compound	functional	remark	bond length averaged over all bonds [angstrom]
amorphous C59Si22N19 (2.909 g/cm3)	ML-r2SCAN+rVV10	a learned potential made the glass	1.636
amorphous (HfO2)0.734(Nb2O5)0.13(ZrO2)0.136	ML-r2SCAN+rVV10	a learned potential made the glass	2.085
amorphous (TeO2)0.649(SiO2)0.196(CaO)0.124(Nb2O5)0.031	ML-r2SCAN+rVV10	a learned potential made the glass	1.975
amorphous Lu46Hf46Si8 oxynitride with 50% N	ML-r2SCAN+rVV10	a learned potential made the glass	2.171
amorphous (Ga2O3)0.418(ZnO)0.482(GeO2)0.099	ML-r2SCAN+rVV10	a learned potential made the glass	1.910
amorphous (CaO)0.864(In2O3)0.091(Al2O3)0.045	ML-r2SCAN+rVV10	a learned potential made the glass	2.330
amorphous Co91Nb9 (at.%)	ML-r²SCAN	a learned potential made the glass	2.547
amorphous B40H36N14Si10 (2.345 g/cm3)	ML-r2SCAN+rVV10	a learned potential made the glass	1.749